Properties predicted by machine learning for materials that may not exist (not first-principles results):

amorphous Si94Te6 oxide by ML-r²SCAN+rVV10 (remark: a learned potential made the glass) -> density ρ 2.43 g/cm3